| Compound | Space group | System | Theory | Remark | Result |
|---|---|---|---|---|---|
| Zn2SiTe4 | #82 | Te_{Zn} defect | ML-r2SCAN+rVV10 with HSE06 band edges | further charges may be stable | (0/-1) CTL above the VBM 1.2 eV |
| melt-quenched amorphous Ga0.77La0.14Mg0.05K0.04O1.435 | - | - | ML-r2SCAN with HSE06's shift | a learned potential made the glass; this method failed a lab check | estimated Tauc optical gap 3.9 eV |
| Y4AsTe3 | #139 | (114) face | ML-PBEsol | - | electron work function 3.1 eV |
| Li10Fe6Ti(SiO4)8 | P1 | - | ML-r2SCAN+U | - | E_f -2.6 eV atom⁻¹ |
| BaCo2(PO4)2 | #2 | - | ML-r2SCAN+U | - | estimated band gap Eg 3.6 eV |
| Zr3Sb | Fddd | - | ML-r²SCAN | - | E_f -0.5 eV atom⁻¹ |
| Nb2TiAu | P4/mmm | - | ML-r²SCAN | - | bulk modulus K 168 GPa |
| ScAl2N3 | #36 | (100) face, from the bulk band edges | ML-HSE06 | - | VBM depth below vacuum 5.4 eV |
| K4La3BiO8 | R-3m | - | ML-r2SCAN+rVV10 | - | E_f -2.6 eV atom⁻¹ |
| C15 ZrW2 (111) deposited on hexagonal AlN (10-10) | - | - | ML-r2SCAN+rVV10 | this method failed a lab check | work of separation W_sep 3.4 J/m2 |
| NaLaCd2Te2S2 | #166 | (0001) face | ML-r2SCAN+rVV10 | - | VBM depth below vacuum 3.5 eV |
| CaLuAlZrO6 | #73 | - | ML-r²SCAN | - | shear elastic modulus 85 GPa |
| Sc6Ni5Pd | #65 | - | ML-r²SCAN | - | shear elastic modulus 46 GPa |
| monolayer MoSi2N4 on Pb(111) | - | - | ML-r2SCAN+rVV10 | - | ideal work of separation (unrelaxed) 0.3 J/m2 |
| ScIn3S6 | #11 | In_{S} defect | ML-DD-RSH-CAM | further charges may be stable | (0/-1) CTL above the VBM 2.0 eV |
| α-Ga2O3 (11-20)–LaS interface | - | - | ML-r2SCAN with HSE06 band edges | this method failed a lab check | electron barrier height 0.4 eV |
| NaCa2LaS4 | P2/m | - | ML-r2SCAN+rVV10, without spin-orbit coupling, averaged at 300 K, over all directions | - | mean hole effective mass mh* 1.3 m0 |
| Pb2ZnSi2O7 | C2/c | - | ML-r²SCAN | - | ε_elec from r2SCAN 3.7 |
| Hf3Mg3Zr4N10 | #99 | - | ML-r²SCAN | - | E_f -1.8 eV atom⁻¹ |
| Ti12AlSn3 | #47 | - | ML-r²SCAN | - | ħω_p 2.3 eV |
| melt-quenched amorphous SiZnOxNy (Si:Zn = 96:4, O:N = 76:24) | - | - | ML-r2SCAN+rVV10 | a learned potential made the glass | formation energy -2.4 eV atom⁻¹ |
| R-3 CaMgC2O6(10-11) on R-3c ScBO3(10-11) | - | - | ML-r2SCAN+rVV10 with HSE06 band edges | - | VBO (CaMgC2O6 relative to ScBO3) -0.2 eV |
| Bi2Re2O9 | I4/mmm | - | ML-r²SCAN | - | E_f -1.5 eV atom⁻¹ |
| MgAl2Se2Te2 | Imma | - | ML-r²SCAN | - | ε_elec from r2SCAN 6.2 |
| Li2AuIn | #216 | neutral v_{In} defect, In-rich | ML-r²SCAN | - | ΔEf 1.5 eV |
| Cr in Ir at 900 K | - | - | ML-r²SCAN | - | GB segregation free energy -0.1 eV |
| TaCr5 | #65 | - | ML-r²SCAN | - | estimated band gap Eg 0.0 eV |
| Ra2CePtO6 | P-3m1 | - | ML-r2SCAN+U | without LO-TO splitting | highest optical phonon frequency at Γ 690 cm⁻¹ |
| amorphous Ti0.7Nb0.3O2.15 on monolayer MoTe2 | - | - | ML-r2SCAN with hybrid band edges | a learned potential made the glass; this method failed a lab check | CBO (Ti0.7Nb0.3O2.15 relative to MoTe2) -0.2 eV |
| LaPO4 (010) covered by CoAl (110) | - | - | ML-r2SCAN+rVV10 | this method failed a lab check | work of separation W_sep 0.6 J/m2 |
| KNbS2 | #157 | (10-10) face | ML-r2SCAN+rVV10 | - | VBM depth below vacuum 2.9 eV |
| C3H10BF4N | #11 | (100) face | ML-r2SCAN+rVV10 | - | VBM depth below vacuum 8.2 eV |